Machine-learning estimates for known or invented materials (not first-principles results)

At the ML-r²SCAN+rVV10 level, KLi2AsS4 in I-42m shows a r2SCAN-BTE orientationally averaged lattice thermal conductivity at 300 K in the isotopically pure limit of 2.03 W m⁻¹ K⁻¹.

At the ML-r²SCAN+rVV10 level, Li8HfSb4 in Fd-3m (absolute temperature 300 K) shows a phonon thermal conductivity of the isotopically pure crystal of 2.34 W m⁻¹ K⁻¹.